These calculated values have been blurred a little, so none is exact

approximate HSE06 gives a nearest-neighbor pair of a H_i interstitial and silicon on the hafnium site in ferroelectric orthorhombic HfO2 a transition level above valence band (+1/-1) of 3.28 eV.
approximate HSE06 gives a nearest-neighbor pair of titanium in place of one silicon atom and substitutional fluorine on the carbon sublattice in 4H-SiC a E(+3/+1) − E_VBM of 0.75 eV.